Predictions of a model fitted to DFT for materials that may not exist.

tetragonal niobium platinum silicide Nb4Pt5Si5 (I-4) | ML-HSE06 | estimated band-gap energy 1.24 eV
amorphous Hf0.9Sr0.1O1.9 in contact with Si | ML-r2SCAN with hybrid band edges (remark: a learned potential made the glass; this method failed a lab check) | conduction band offset (CBO, Hf0.9Sr0.1O1.9 relative to Si) 1.61 eV
Al3C2N (Pm), (10-1) surface, from the bulk band edges | ML-r²SCAN | ionization potential (IP) 4.01 eV
BaGe–GaSb (001) interface | ML-r²SCAN | interfacial energy γ -0.54 J/m²
TlNi3AgO8 (C2/m), (001) surface | an ML model of the study of adsorption in HSE06 (starting from r2SCAN's structures) | ΔE_ads(CH3) at the HSE06 level 0.03 eV
hexagonal Hf-Fe-Ir compound Hf2Fe3Ir (P-62m) | ML-r²SCAN | Drude plasma energy ħΩ_p 2.65 eV
triclinic Ga3ZnON3 (P1) | ML-HSE06 | formation enthalpy -0.75 eV per atom
PtSi–InP (110) interface | ML-r²SCAN | interfacial energy γ 0.71 J/m²